Predictions of a model fitted to DFT for known or invented materials (not simulated directly)

PrH₂(111)/Ca₃VN₃(001) was studied in ML-r2SCAN+rVV10, where its minimum distance across the interface d_min equals 2.07 Å.

Within ML-DFT-r2SCAN, WFe₂P (P4/mmm, no. 123) is found to have an electrical resistivity times electron MFP of 13.7 ×10⁻¹⁶ Ω m².

Within ML-r2SCAN shifted to the HSE06 gap, W₃Bi₂Fe₃Ta₂O₂₀ (R3, no. 146) is found to have an energy at which direct absorption first reaches 1 per micrometre of 2.26 eV.

Mn2In3Ag4Sn5Se16 (I-42m) was studied in ML-r2SCAN+rVV10, where its interband part of Im ε(ω) at a photon energy of 3 eV equals 8.4.

Within ML-DFT-r2SCAN, Sc₉GeSeO₆ (R3m, no. 160) is found to have a cohesive energy of 6.03 eV per atom.

Within ML-DFT-r2SCAN, PtCaS₃ (P6₃/mmc, no. 194) is found to have an energy spacing of the two uppermost valence bands of 0.178 eV.

Within ML-r2SCAN+rVV10, PbTi₃O₇(100)/AlGaAs₂(112) [zincblende (110)] is found to have an interface dipole barrier of -1.17 eV.

Ga₃ZnBa₂Ge₄ (P4̄m2, no. 115) was studied in ML-DFT-r2SCAN, where its stiffness matrix element C11 equals 87 GPa.